Within ML-DFT-r2SCAN, In-doped Ta at 600 K is found to have a free energy of grain boundary segregation of -0.36 eV.

Within ML-r2SCAN+rVV10 with HSE06 band edges, the cubic CoSi2 (111)/rhombohedral Tl2O (0001) interface (remark: this method failed a lab check) is found to have an electron Schottky barrier of -0.02 eV.

Within ML-RPBE, the (201) surface of Mo2ZnB2 (P4/mbm, #127) is found to have a RPBE ΔE_ads(*S) of -1.85 eV.

Within ML-r2SCAN with HSE06's shift, amorphous Ge0.15As0.21Se0.28S0.36 (remark: a learned potential made the glass; this method failed a lab check) is found to have an estimated Tauc optical gap of 1.99 eV.

Within ML-MS2, KZnBi (P6_3/mmc, #194) is found to have an estimated energy gap of 0.00 eV.

Al(111) on PtSi(111) (MnP structure) was studied in ML-r2SCAN+rVV10 (remark: this method failed a lab check), where its work of separation W_sep equals 2.26 J/m^2.

amorphous Sb10As18Al72 was studied in ML-r2SCAN+rVV10 (remark: a learned potential made the glass), where its energy of formation ΔE_f equals -0.08 eV atom⁻¹.

GeClF3 (Cmc2_1, #36) was studied in ML-HSE06+D3, where its estimated energy gap equals 6.51 eV.

Cs4Ba3Ca3Y2O8 (Cmcm, #63) was studied in ML-DFT-r2SCAN, where its shear modulus μ equals 9.0 GPa.

A neutral O vacancy (V_O) in Ni17O4(AsO6)2(AsO4)4 (P2/m, #10) (O-rich conditions) was studied in ML-r2SCAN+U, where its energy of formation equals 2.64 eV.

Within ML-DFT-PBEsol, LaCuO2 (P6_3/mmc, #194) is found to have a shear modulus μ of 24.3 GPa.

Ce on the In site (Ce_In) in ordered In0.75Al0.25Sb (I-42m, #121) was studied in ML-r2SCAN+rVV10 with HSE06 band edges (remark: further charges may be stable), where its (+/0) CTL above the VBM equals 0.03 eV.